Estimates for ideal, clean interfaces

At the ML-estimated r2SCAN+rVV10 level, the ZrSi (010)/tetragonal PbTiO3 (210) interface (remark: this method failed a lab check: work of separation) shows a work of separation of 1.5 J/m².

At the ML-estimated r2SCAN+rVV10 level, Fm-3m Co2MnSi(111) on Pnma BaSi2O5(100) (remark: this method failed a lab check: work of separation) shows a work of separation of 0.5 J/m².

According to ML-estimated r2SCAN+rVV10, the PdGe (101)/RbTmO2 (10-11) interface (remark: this method failed a lab check: work of separation) has a work of separation of 0.6 J/m².

At the ML-estimated r2SCAN+rVV10 level, Fm-3m Al(100) on R-3m RbLuS2(0001) (remark: this method failed a lab check: work of separation) shows a work of separation of 0.3 J/m².

According to ML-estimated r2SCAN+rVV10, Fm-3m ErSb(100) on Pm-3m BaZrO3(110) (remark: this method failed a lab check: work of separation) has a work of separation of 1.1 J/m².

At the ML-estimated r2SCAN+rVV10 level, the MgWO4 (010)/InSe (0001) (P63/mmc) interface shows a work of separation of 0.3 J/m².

At the ML-estimated r2SCAN+rVV10 level, the Ca3GeO (110)/Er2O2Se (0001) interface shows a work of separation of 1.4 J/m².

According to ML-estimated r2SCAN+rVV10, P4/mmm FePd(101) on I4/mmm Pr2O2Te(103) (remark: this method failed a lab check: work of separation) has a work of separation of 1.5 J/m².

According to ML-estimated r2SCAN+rVV10, the ThTe (110)/SiGe (110) interface (remark: this method failed a lab check: work of separation) has a work of separation of 2.2 J/m².

According to ML-estimated r2SCAN+rVV10, the HfRu (100)/In4Sn3O12 (01-1) interface (remark: this method failed a lab check: work of separation) has a work of separation of 4.3 J/m².